# Neural-network predictions for known or invented materials

| Formula | Space group | System | Method | Surface formation energy [J/m^2] |
|---|---|---|---|---|
| MgBe3Te4 | P21, #4 | (100) surface plane | ML-r²SCAN+rVV10 | 0.45 |
| Ni2Sn7Ge6Ir9 | Amm2, #38 | (010) surface plane | ML-DFT-LDA | 1.61 |
| Sr3Co8Si4 | I4/mmm, #139 | (310) surface plane | ML-r²SCAN+rVV10 | 1.33 |
| Ta4CS5 | C2/m | (110) surface | ML-r²SCAN+rVV10 | 0.69 |